Surrogate-model predictions

P6₃/mmc Ti (10-11)/Pmn2₁ Ag₃PSe₄ (010) by ML-estimated r2SCAN+rVV10 (remark: this method failed a lab check: work of separation) => work of separation W_sep 3.2 J m-2
P-6m2 WC (10-11)/Pnma SrNbO₃ (100) by ML-estimated r2SCAN+rVV10 => work of separation W_sep 2.63 J m-2
Fm-3m ThN (100)/Fm-3m ZrO₂ (110) by ML-estimated r2SCAN+rVV10 (remark: this method failed a lab check: work of separation) => work of separation W_sep 1.7 J m-2
4H SiC (0001)B/Pnnm OsP₂ (001) by ML-estimated r2SCAN+rVV10 => work of separation W_sep 4.08 J m-2